Estimates from a network trained on simulations for materials that may not exist (not calculations):

Calculations on a MgZr5Al12GePd2(0 1 1) slab in Pm, monoclinic with ML-DFT (r2SCAN) yield a work function of 4.1 eV.